formula  space group  theory  shear modulus G [GPa]
orthorhombic Ra2MgPbTi3O10  Cmc21, orthorhombic  ML-DFT (r2SCAN)  48.4
rhombohedral V2Rh2N  R-3m, rhombohedral  ML-DFT (r2SCAN)  125
tetragonal Mo3W4C2  I4/mmm, tetragonal  ML-DFT (r2SCAN)  153
trigonal BaMg2As2  P-3m1, trigonal  ML-DFT (r2SCAN)  36.6